Predictions of a model fitted to DFT for materials that may not exist.

| formula | space group | functional | remark | result |
|---|---|---|---|---|
| TaP(103) (I4_1md) on top of Bi2O2Se(101) (I4/mmm) | - | ML-r2SCAN+rVV10 with HSE06 band edges | this method failed a lab check | n-type SBH -0.3 eV |
| hexagonal Lu3N11B4 | P6/mmm | ML-r²SCAN | - | E_f -1.0 eV/atom |
| (001) K2NiF4-type Rb2MnF4 surface | - | ML-r²SCAN | - | ionisation energy 3.3 eV |
| MoNi9Si2 | P4/mmm | ML-r²SCAN | - | G 104 GPa |